# Predictions of a model fitted to DFT (not simulated directly)

| crystal | space group | system | method | remark | result |
|---|---|---|---|---|---|
| tetragonal AuPt5Sb | P4/mmm | - | ML-DFT (r2SCAN) | - | bulk elastic modulus 203 GPa |
| glassy Ag0.81Te0.19 | - | - | ML-r2SCAN+rVV10 | a learned potential made the glass | tensile modulus 46.7 GPa |
| Na0.5Ag0.5NbO3/BiInO3 heterostructure on Ba0.5Pb0.5TiO3(001) | - | - | an ML model of a dielectric-dependent hybrid+SOC | this method failed a lab check | conduction-band offset (second layer minus the first layer) 1.21 eV |
| Ba0.5Pb0.5HfO3/PbZrO3 on SrTiO3(001) | - | - | an ML model of a dielectric-dependent hybrid+SOC | this method failed a lab check | conduction-band offset (second layer minus the first layer) -0.38 eV |
| CaMgAu2Ga2 | P-3m1 | neutral Ga vacancy, Ga-rich | ML-DFT (r2SCAN) | - | E_form 1.13 eV |
| tetragonal Pd6CaSb | P4/mmm | neutral antimony-site vacancy, Sb-rich | ML-DFT (r2SCAN) | - | E_form 3.26 eV |
| (110) tetragonal FeNbYGe2O2 surface | P4/mmm | - | ML-DFT (r2SCAN) | - | E_vac − EF 3.68 eV |
| a-SiO2/a-HfO2 heterostructure with a ternary oxide interlayer of 75 cation% Dy and 25 cation% Gd | - | - | ML-DFT (r2SCAN) | a learned potential made the glass; this method failed a lab check; the HfO2 is largely crystalline | ΔVt -0.401 V |
| trigonal Ga3Mn4Li7OF22 | P3121 | - | ML-r2SCAN+U | - | electron effective mass 0.63 mₑ |
| Sc5Si3 on an AlN(000-1) substrate | - | - | ML-DFT (r2SCAN) | - | interfacial energy 1.62 J/m² |
| trigonal ordered Cs0.5Rb0.5BCl4 | P-3 | - | ML-r2SCAN+rVV10 | - | formation energy from the elements -1.67 eV per atom |
| a-Sc0.7Ge0.3O1.65 in contact with 4H-SiC | - | - | ML-r2SCAN with hybrid band edges | a learned potential made the glass; this method failed a lab check | conduction-band offset (insulator minus the semiconductor) 0.66 eV |
| Ba2ZnPo3 | Pnma | (100) surface | ML-r2SCAN+rVV10 | - | specific surface energy 0.49 J/m² |
| a-SiO2/a-HfO2 heterostructure with a ternary oxide interlayer of 75 cation% C and 25 cation% Ta | - | - | ML-DFT (r2SCAN) | a learned potential made the glass; this method failed a lab check; the HfO2 is largely crystalline | ΔVt -0.512 V |
| monoclinic CoAlTe | Cm | - | ML-r2SCAN+rVV10 | - | formation energy from the elements -0.20 eV per atom |
| glassy Y0.59Al0.22Si0.19O1.595 | - | - | an ML model of a learned potential | - | specific mass 4.27 g cm⁻³ |